# A fitted model's guesses for possibly hypothetical materials (not first-principles results)

- Zn0.6875Cd0.3125S0.75Se0.25/In0.0625Ga0.9375As0.625Sb0.375 heterostructure (substrate: GaAs(001)): ML-HSE06 + spin-orbit coupling (remark: this method failed a lab check) Ev(Zn0.6875Cd0.3125S0.75Se0.25) - Ev(In0.0625Ga0.9375As0.625Sb0.375) -1.82 eV